Rough figures, taken from calculations and perturbed at random

Task: estimate the approximate HSE06 result for the nearest-neighbour pair of an extra H atom between lattice sites and N on the O sublattice in monoclinic HfO2 (remark: the host may rearrange around N_O–H_i(+5); N_O–H_i(+5) may not be converged).
Answer: binding energy of the complex formed via N_O(+4) + H_i(+1) → N_O–H_i(+5) -1.05 eV

Q: What does approximate HSE06 give for the first-neighbour pair formed by the P-on-Si substitution and the F_i defect in 4H-SiC?
A: The charge-conserving binding energy for P_Si(+1) + F_i(-1) → P_Si–F_i(0) is 0.28 eV.

Task: estimate the approximate HSE06 result for Hf replacing an Al atom next to a vacant Al site in wurtzite AlN (remark: v_Al can rearrange into a lower defect).
Answer: binding energy (positive if they attract) (Hf_Al(+1) + v_Al(-2) → Hf_Al–v_Al(-1)) 1.75 eV

Q: What does approximate HSE06 give for a Ga_i interstitial beside B on the Ga site in alpha-GaN (remark: B_Ga–Ga_i(+3) has rearranged away from the named sites)?
A: The binding energy (positive if they attract) (Fermi level at mid-gap) is 3.18 eV.

Q: What does approximate HSE06 give for the first-neighbour pair formed by one N atom in place of a host O atom and a single Y atom replacing Zr in monoclinic ZrO2 (P21/c)?
A: The binding energy (positive if they attract) (N_O(+4) + Y_Zr(-1) → N_O–Y_Zr(+3)) is 1.02 eV.

Task: estimate the approximate HSE06 result for a complex of aluminum in place of one hafnium atom and scandium on the hafnium site in Hf0.5Zr0.5O2 in hafnia's polar orthorhombic form, with Hf and Zr in alternate (001) planes.
Answer: binding energy of the pair in charge state -2 0.04 eV